Values estimated by a neural network for real and hypothetical materials.

ML-r2SCAN+rVV10 run on C₁₇H₉F₂PO₃Zn in P1̄ finished: electron DOS effective mass = 6.9 mₑ
ML-r2SCAN+U shifted to the HSE06 gap run on MgNiF₅ in P2₁/c finished: Abbe number = 21.2
ML-r2SCAN+rVV10 with HSE06 band edges run on InGaTe₃ in Cc, native tellurium interstitial, growth conditions giving the lowest defect formation energy (remark: further charges may be stable) finished: formation energy (charge +2, Fermi level at VBM) = 1.32 eV
ML-r2SCAN meta-GGA run on Sr₂CeZnS₅ in Cmc2₁ finished: (e_31,f²/ε)_max = 0.48 GPa
ML-r2SCAN with HSE06 band edges run on GaN (101̄0)/YIn interface (remark: this method failed a lab check) finished: Schottky barrier to the valence band = 2.27 eV
ML-r2SCAN meta-GGA run on C11H14N4O9 in P21 finished: Fröhlich α (holes) = 8.3
ML-r2SCAN meta-GGA run on CaGaFe₆Ge₇Mo₂ in C2/m finished: C11 = 231 GPa
ML-r2SCAN meta-GGA run on Ba₃NbO₆ in P1 finished: C33 = 126 GPa